Estimates, from a fitted model

For each compound: ML-estimated average atomic volume [Å^3]; ML-estimated Debye temperature [kelvin]
Zr0.9V0.1Te 24, 280
BaNb2O4 [Pbcm] 14.0, 445
Sr17Tm16Zn8Pt4O57 13.4, 390
TiPd4 14.6, 316
Na2CoCuF7 12.4, 345
Ba4H2CO4F6 15.6, 260
CeAs2 23, 275
InP2I9 41, 104